Q: What does ML-r2SCAN meta-GGA give for the (100) surface of Ca15ScSbO3(GeO3)15 [P1]?
A: The specific surface energy is 0.97 J/m2.

Q: What does ML-r2SCAN+rVV10 give for amorphous As31La25Te44 (remark: a learned potential made the glass)?
A: The dens. is 5.67 g/cm³.

Q: What does ML-r2SCAN+rVV10 with HSE06 band edges give for a film of LaYO3(100) on AlInAs2(100) [zincblende (110)]?
A: The valence band offset Ev(LaYO3) − Ev(AlInAs2) is -2.67 eV.

Q: What does ML-HSE06 hybrid DFT give for As1 O6 Sb3 [No. 4]?
A: The predicted E_gap is 3.87 eV.

Task: estimate the ML model of a dielectric-dependent hybrid + spin-orbit coupling result for the junction between β-Al1.25In0.25Ga0.5O3 and β-Al0.75Ga1.25O3, (−201) orientation, at the in-plane lattice constant of β-Ga2O3 (remark: this method failed a lab check).
Answer: conduction band offset Ec(β-Al0.75Ga1.25O3) − Ec(β-Al1.25In0.25Ga0.5O3) -0.21 eV

Task: estimate the ML-HSE06 hybrid DFT result for interstitial Cu in Pd3Se2S8 [P-3m1] (remark: further charges may be stable).
Answer: (+/0) donor level above the valence band 1.59 eV

Q: What does ML-r2SCAN+rVV10 give for melt-quenched amorphous Ge0.35Sb0.23Se0.24S0.18 (remark: a learned potential made the glass)?
A: The dens. is 4.76 g/cm³.

Task: estimate the ML-r2SCAN+rVV10 result for melt-quenched amorphous silicon calcium oxynitride (Ca/(Si+Ca) = 0.02, N/(N+O) = 0.65) (remark: a learned potential made the glass).
Answer: dens. 2.85 g/cm³